{"compound": "BaGeS2", "space_group": "C2/c", "method": "ML-r2SCAN+rVV10", "hole mass [m_e]": 1.38}
{"compound": "Cd3Sc2Ge3O12 garnet", "method": "ML-r2SCAN meta-GGA", "hole mass [m_e]": 6.1}
{"compound": "P3H7C5N6", "space_group": "Pca2_1", "method": "ML-r2SCAN+rVV10", "hole mass [m_e]": 3.6}
{"compound": "lead calcium vanadium oxide (Pb3CaV4O12)", "space_group": "R-3", "method": "ML-r2SCAN+U", "hole mass [m_e]": 5.0}
{"compound": "Cs2Mn3(HPO3)4", "space_group": "R-3m", "method": "ML-r2SCAN+U", "hole mass [m_e]": 12.7}
{"compound": "strontium lanthanum nickel telluride (SrLa2NiTe5)", "space_group": "Pnma", "method": "ML-r2SCAN meta-GGA", "hole mass [m_e]": 0.89}
{"compound": "copper chromium molybdenum oxide (CuCrMoO6)", "space_group": "Pc", "method": "ML-r2SCAN meta-GGA", "hole mass [m_e]": 3.8}
{"compound": "In2SiTeS2", "space_group": "P-1", "method": "ML-r2SCAN+rVV10", "hole mass [m_e]": 0.53}
{"compound": "Ba6SbAs2P", "space_group": "P21/c", "method": "ML-r2SCAN+rVV10", "hole mass [m_e]": 2.96}
{"compound": "Ba7BiCu4Ir4O24", "space_group": "P-4", "method": "ML-r2SCAN+U", "hole mass [m_e]": 5.7}
{"compound": "C11H9Cl2NO2", "space_group": "P-1", "method": "ML-r2SCAN+rVV10", "hole mass [m_e]": 8.2}
{"compound": "potassium silver gallium oxide (K4AgGaO4)", "space_group": "P2_1/m", "system": "carriers: holes", "method": "ML-HSE06 with spin-orbit coupling where it matters, averaged at 300 K, over all directions", "mean hole mass in HSE06 [mₑ]": 9.1}
{"compound": "cadmium beryllium telluride (CdBeTe2)", "space_group": "Pmc2_1", "method": "ML-HSE06 with spin-orbit coupling where it matters, averaged at 300 K", "mean hole mass in HSE06 [mₑ]": 0.43}
{"compound": "Ce3GaAg2PbS9", "space_group": "C2", "method": "ML-HSE06 hybrid DFT", "hole mass [m_e]": 9.3}
{"compound": "chromium difluoride", "space_group": "Pnma", "method": "ML-r2SCAN+U", "hole mass [m_e]": 11.0}
{"compound": "Zr24OsW7N48", "space_group": "Cm", "method": "ML-r2SCAN meta-GGA", "hole mass [m_e]": 5.9}
{"compound": "cesium lithium scandium arsenide (Cs2LiScAs2)", "space_group": "I4mm", "method": "ML-r2SCAN meta-GGA", "hole mass [m_e]": 0.98}
{"compound": "NaBiOSe", "space_group": "P21", "method": "ML-r2SCAN meta-GGA", "hole mass [m_e]": 1.03}
{"compound": "KYbP2O7", "space_group": "P2_1/c", "method": "ML-r2SCAN meta-GGA", "hole mass [m_e]": 19.6}
{"compound": "Ti3Ge10N4O20", "space_group": "P1", "method": "ML-r2SCAN meta-GGA", "hole mass [m_e]": 9.1}
{"compound": "Cs2NpI4Cl2", "space_group": "C2/m", "method": "ML-r2SCAN+rVV10", "hole mass [m_e]": 2.16}
{"compound": "K2ThAt6", "space_group": "Imm2", "method": "ML-r2SCAN+rVV10", "hole mass [m_e]": 1.36}
{"compound": "K2BeGeAs2", "space_group": "P3m1", "method": "ML-r2SCAN meta-GGA", "hole mass [m_e]": 0.53}
{"compound": "K2ZrCl3F3", "space_group": "P-3", "method": "ML-r2SCAN meta-GGA", "hole mass [m_e]": 5.6}